Ba2Y4CrN2O8 [No. 15] was studied in ML-r²SCAN, where its constant-volume specific heat capacity at 298 K equals 0.408 kJ/(kg K). Within ML-r²SCAN+U, CsCrV2S7 [No. 13] is found to have a constant-volume specific heat capacity at 298 K of 0.477 kJ/(kg K). Within ML-r²SCAN, Sr2ZrTiSi2O10 [P-1] is found to have a constant-volume specific heat capacity at 298 K of 0.538 kJ/(kg K). Rb2CdBr4 [P21] was studied in ML-r²SCAN+rVV10, where its constant-volume specific heat capacity at 298 K equals 0.283 kJ/(kg K).